Surrogate-model predictions

crystal & theory & work of separation [J/m^2] \\
\hline
tetragonal dimolybdenum boride (101)/MgCu2-type HfMo2(100) junction & ML-r2SCAN+rVV10 & 5.05 \\
orthorhombic iron monoboride (210)/face-centered cubic rhodium(100) junction & ML-r2SCAN+rVV10 & 4.58 \\
Pm-3m NiAl(111) on P63/mmc Hf2S(10-10) & ML-r2SCAN+rVV10 & 3.1 \\
Pnma PdSi(101) on P63/mmc Ti2AlC(0001) & ML-r2SCAN+rVV10 & 4.06 \\